IrTe3Al4 [P4/mmm] by ML-r2SCAN → interband imaginary permittivity ε″ at 3 eV 10.4
YSc2InSn2 [P-3m1] by ML-r2SCAN → interband imaginary permittivity ε″ at 3 eV 13.6
tetragonal ScNi$_{8}$ [I4/mmm] by ML-r2SCAN → interband imaginary permittivity ε″ at 3 eV 13.0
Sc3ZrC2Sb2 [Imm2] by ML-r2SCAN → interband imaginary permittivity ε″ at 3 eV 12.0
Ba2Ag6InGa [C2/m] by ML-r2SCAN → interband imaginary permittivity ε″ at 3 eV 5.13
orthorhombic Zr$_{6}$Sc$_{4}$Zn$_{5}$Cu$_{6}$ [Pmmm] by ML-r2SCAN → interband imaginary permittivity ε″ at 3 eV 10.9
triclinic CaMgTi$_{15}$Ga$_{16}$Pt$_{3}$ [P1] by ML-r2SCAN → interband imaginary permittivity ε″ at 3 eV 15.1
tetragonal Ti$_{2}$IrPdCu$_{2}$Al$_{2}$ [P$\bar{4}$m2] by ML-r2SCAN → interband imaginary permittivity ε″ at 3 eV 12.7
tetragonal LaY$_{2}$In [P4/mmm] by ML-r2SCAN → interband imaginary permittivity ε″ at 3 eV 10.1
Y4Cu2InAl [R-3m] by ML-r2SCAN → interband imaginary permittivity ε″ at 3 eV 12.3
hexagonal Ba$_{2}$Sr$_{3}$Mg$_{5}$Si$_{5}$ [P$\bar{6}$2m] by ML-r2SCAN → interband imaginary permittivity ε″ at 3 eV 15.8
Ba32Ni21Pd3 [R-3m] by ML-r2SCAN → interband imaginary permittivity ε″ at 3 eV 9.1
hexagonal FePtGa [P6$_{3}$/mmc] by ML-r2SCAN → interband imaginary permittivity ε″ at 3 eV 12.2
orthorhombic Sc$_{6}$Au$_{5}$Cd [Cmmm] by ML-r2SCAN → interband imaginary permittivity ε″ at 3 eV 8.4
cubic La$_{6}$Y$_{2}$ON [Fm$\bar{3}$m] by ML-r2SCAN+rVV10 → interband imaginary permittivity ε″ at 3 eV 6.49
monoclinic SrY$_{4}$Se$_{5}$ [C2/m] by ML-r2SCAN → interband imaginary permittivity ε″ at 3 eV 1.08
ScY [P63/mmc] by ML-r2SCAN → interband imaginary permittivity ε″ at 3 eV 9.9
monoclinic Al$_{5}$AsO$_{5}$ [C2/m] by ML-r2SCAN+rVV10 → interband imaginary permittivity ε″ at 3 eV 1.19
hexagonal OAg$_{3}$In$_{2}$ [P$\bar{6}$m2] by ML-r2SCAN → interband imaginary permittivity ε″ at 3 eV 8.6
Ni2PdC [Cmcm] by ML-r2SCAN → interband imaginary permittivity ε″ at 3 eV 12.3
tetragonal La$_{2}$FeNC [P4/mmm] by ML-r2SCAN → interband imaginary permittivity ε″ at 3 eV 8.9
tetragonal Y$_{2}$AgGa$_{3}$Al$_{4}$ [P$\bar{4}$m2] by ML-r2SCAN → interband imaginary permittivity ε″ at 3 eV 21.0
tetragonal V$_{2}$RuCr [P4/mmm] by ML-r2SCAN → interband imaginary permittivity ε″ at 3 eV 31.4
Eu2CuZn16 [P-31m] by ML-r2SCAN → interband imaginary permittivity ε″ at 3 eV 14.0
orthorhombic Y$_{8}$Ge$_{3}$SeMo$_{4}$ [Imm2] by ML-r2SCAN → interband imaginary permittivity ε″ at 3 eV 14.5
monoclinic Y$_{4}$Co$_{3}$Si$_{8}$ [C2/c] by ML-r2SCAN → interband imaginary permittivity ε″ at 3 eV 15.1
LaPd6Ag6 [Immm] by ML-r2SCAN → interband imaginary permittivity ε″ at 3 eV 11.1
tetragonal Sr$_{2}$Cu$_{4}$AgGa$_{3}$ [P$\bar{4}$m2] by ML-r2SCAN → interband imaginary permittivity ε″ at 3 eV 5.01
Ca2PdZn3Zr4 [P-4m2] by ML-r2SCAN → interband imaginary permittivity ε″ at 3 eV 10.8
orthorhombic NaTl [Cmcm] by ML-r2SCAN → interband imaginary permittivity ε″ at 3 eV 5.98
cubic Zn$_{4}$Cu$_{7}$Si$_{21}$Sn$_{8}$ [Pm$\bar{3}$m] by ML-r2SCAN → interband imaginary permittivity ε″ at 3 eV 21.3
tetragonal Y$_{4}$Pd$_{2}$Zn$_{5}$ [I4$_{1}$md] by ML-r2SCAN → interband imaginary permittivity ε″ at 3 eV 8.4